Estimates, from a fitted model

For each compound: ML-estimated C44 [GPa]; ML-estimated Debye temperature [K]
Li6GeBr8, 14.3, 210
Er2Ta3Ni2Sn2, 71, 270
LiGaF4, 39.4, 450
Hf2.4Fe0.6As2, 88, 300
TcMo, 98, 390
Cs0.01Rb0.99Br, 3.93, 130
YZnO3, 62, 470
LiNiCl3 (P6_3/mmc), 7.4, 250
PbMg0.1Nb0.9O3, 51, 320
Nb0.73As0.27, 92, 380
magnesium hexafluorostannate (MgSnF6), 43.9, 360
potassium diiodoargentate (KAgI2), 4.96, 120
GaFeCu2 (Fm-3m), 97, 310
Yb0.03La0.97, 14.9, 140
Ga0.048Al0.752Co6.32W0.88, 157, 450
Cr3Pd, 70, 400
YbAg9Sb4O16, 25.8, 260
Ag2As3F21Pd, 8.9, 190
SbSe, 25.1, 190
La0.25Gd0.75, 20.5, 160
MgInSbTe4, 14.6, 170